Compound	Space group	System	Functional	Remark	Result
Ca2Ni5Cu5	Pmmm	-	ML-r2SCAN	-	intraband plasma frequency 4.02 eV
Y8Sc7SbO24	No. 2	-	ML-HSE06	-	estimated E_gap 3.61 eV
PbSn7O16	No. 3	-	ML-HSE06	-	estimated E_gap 2.52 eV
Li12Cr3Ru	P42	-	ML-r2SCAN	-	B_0 25.4 GPa
MgYGaTe4	No. 82	(110) surface, from the bulk band edges	ML-HSE06	-	valence band maximum below the vacuum level 5.88 eV
InAs/In0.875Al0.125P on InP(001)	-	-	ML-HSE06 with spin–orbit coupling	this method failed a lab check	ΔE_v (InAs relative to In0.875Al0.125P) 0.62 eV
Rb2BiF7	C2/c	-	ML-r2SCAN and HSE06	-	total (electronic + ionic) dielectric constant 6.6
Ba3La4Sm2O12	No. 158	-	ML-r2SCAN+rVV10	-	formation enthalpy -3.51 eV per atom